## amorphous S-Al-Zr (38 at.% Al and 18 at.% Zr, balance S)
ML-DFT-r2SCAN results
remark: a learned potential made the glass
zero-frequency dielectric constant: 14

## amorphous silicon titanium boron aluminum oxide (Ti/(Si+Ti+B+Al) = 0.19, B/(Si+Ti+B+Al) = 0.16, Al/(Si+Ti+B+Al) = 0.09)
ML-DFT-r2SCAN results
remark: a learned potential made the glass
zero-frequency dielectric constant: 5.3

## amorphous IGZO (In:Zn:Ga = 74:15:11)
ML-DFT-r2SCAN results
remark: a learned potential made the glass
zero-frequency dielectric constant: 15

## amorphous BSiAlON (18.2 at.% B, 16.1 at.% Si, 6.1 at.% Al, 41.8 at.% O and 17.9 at.% N)
ML-DFT-r2SCAN results
remark: a learned potential made the glass
zero-frequency dielectric constant: 5.0